Surrogate-model predictions

4H-SiC, substitutional Ge on the Si site as a nearest neighbour of interstitial H
functional: estimated HSE06
remark: shallow levels aren't counted
transition level above valence band (+1/-1): 1.85 eV

zinc-blende GaSb, single As atom replacing Sb next to an extra C atom between lattice sites
functional: ML-HSE06
remark: shallow levels aren't counted
energy of the 0/-2 transition above the valence band top: 0.74 eV